Approximate values from a learned model for known or invented materials (not calculations).

Formula & Functional & Remark & ΔE$_f$ [eV atom⁻¹] \\
\hline
melt-quenched amorphous gallium-nitrogen-hydrogen (45 at.% Ga, 29 at.% N and 26 at.% H, 2.329 g/cc) & ML-r2SCAN+rVV10 & a learned potential made the glass & -0.38 \\
melt-quenched amorphous Si$_{20.4}$Hf$_{18.1}$O$_{30.8}$N$_{30.8}$ & ML-r2SCAN+rVV10 & a learned potential made the glass & -2.28 \\
melt-quenched amorphous Sn$_{23}$Zn$_{7.9}$Si$_5$O$_{64}$ & ML-r2SCAN+rVV10 & a learned potential made the glass & -1.88 \\
melt-quenched amorphous La/Zr-doped SiO$_2$ (17 cation % La and 5 cation % Zr) & ML-r2SCAN+rVV10 & a learned potential made the glass & -3.14 \\